Estimates, from a fitted model

For each compound: ML-estimated formation enthalpy [eV atom⁻¹]; ML-estimated volume modulus [GPa]; ML-estimated Debye temperature [K]; ML-estimated fusion temperature [kelvin]; ML-estimated thermal conductivity [W/mK]
LaInNi4 | -0.38, 121, 290, 1423, 15.0
ScOs5 | -0.08, 305, 330, 2705, 22.9
B2Te3 (R-3c) | 0.10, 21.1, 180, 844, 6.2
Be0.32Mg0.68O | -3.11, 166, 920, 2345, 18.4
CeTeBr | -1.95, 42.7, 190, 1520, 1.09
SrFe2S4 (Pnma) | -1.07, 35.9, 260, 1224, 2.66
PbBr4 | -0.56, 11.3, 100, 394, 0.55
YC3 | -0.13, 98, 430, 1941, 29.9